## LaRh₅As₂ (Immm)
ML-r2SCAN results
estimated E_gap: 0.0 eV

## Na₂O₂Te (C2/c)
ML-r2SCAN+rVV10 results
estimated E_gap: 1.6 eV